{"compound": "P41212 MgAs4(100)/R3m Sb2TeSe2(0001) interface", "method": "ML-r²SCAN+rVV10 with HSE06 band edges", "valence-band offset (MgAs4 minus Sb2TeSe2) [eV]": 0.23}
{"compound": "orthorhombic CaWN2(102) slab", "space_group": "Pnma, No. 62", "method": "ML-r2SCAN", "work function [eV]": 2.61}
{"compound": "Mo3La on amorphous HfO2 with 2 O/nm² between them", "method": "ML-r2SCAN", "remark": "a learned potential made the glass", "W_sep (unrelaxed) [J m⁻²]": 3.03}
{"compound": "Ge", "space_group": "Fm-3m", "system": "dilute Bi solute", "method": "ML-r2SCAN", "enthalpy of dissolution of the solute from its elemental form [eV]": 1.34}
{"compound": "SrCuV2O7", "space_group": "P21/c", "method": "ML-r2SCAN", "bulk modulus [GPa]": 72}
{"compound": "AlGaN2(10-10) covered by La5Si3", "method": "ML-r²SCAN with HSE06 band edges", "remark": "this method failed a lab check", "electron injection barrier [eV]": 1.71}
{"compound": "triclinic MnP10O2N8H8", "space_group": "P-1, No. 2", "method": "ML-r²SCAN+rVV10 and HSE06", "static relative permittivity": 5.90}
{"compound": "monoclinic Pd2Pt3Ga", "space_group": "C2/m, No. 12", "method": "ML-r2SCAN", "ΔE_f [eV atom⁻¹]": -0.32}
{"compound": "tetragonal Rb2Li2TiS4", "space_group": "I-42m, No. 121", "method": "ML-HSE06 with spin-orbit coupling", "estimated energy gap [eV]": 3.48}
{"compound": "trigonal PmAl2Ge2", "space_group": "P-3m1, No. 164", "method": "ML-r2SCAN", "plasma energy ħω_p [eV]": 4.73}
{"compound": "tetragonal LiCu2TaS4(201) slab", "space_group": "P-42m, No. 111", "method": "ML-PBEsol", "valence band maximum below the vacuum level [eV]": 4.89}
{"compound": "Ti3Ag electrode on a-Al2O3", "method": "ML-r2SCAN", "remark": "a learned potential made the glass; this method failed a lab check", "EWF [eV]": 3.77}
{"compound": "orthorhombic Pd3AgSn4(130) slab", "space_group": "Cmce, No. 64", "method": "ML-r2SCAN", "work function [eV]": 4.43}
{"compound": "orthorhombic Ba24Ca11SmO36", "space_group": "Pmm2, No. 25", "method": "ML-r2SCAN", "remark": "4f levels left out", "estimated energy gap [eV]": 0.00}
{"compound": "monoclinic Ga3CrO6", "space_group": "P21/m, No. 11", "method": "ML-r²SCAN+U", "remark": "without LO-TO splitting", "top zone-centre optical mode [cm-1]": 772}
{"compound": "C4H14CaN2O10As2", "space_group": "P-1", "method": "ML-r²SCAN+rVV10", "hole effective mass m_h* [m0]": 17.5}